Machine-learning estimates for materials that may not exist (not simulated directly):

Q: What does ML-r²SCAN+rVV10 give for a-C₃₈Si₃₄Co₂₀H₈ (2.996 g/cc) (remark: a learned potential made the glass)?
A: The formation energy is 0.2 eV/atom.